Properties predicted by machine learning for real and hypothetical materials

amorphous Ge43Ga24Te33
functional: ML-r2SCAN+rVV10
remark: a learned potential made the glass
formation energy per atom: -0.04 eV/atom

Zr₃SnO₈ [P2], Nb-on-Zr substitution
functional: ML-HSE06
remark: further charges may be stable
transition level ε(0/-) measured from the VBM: 4.63 eV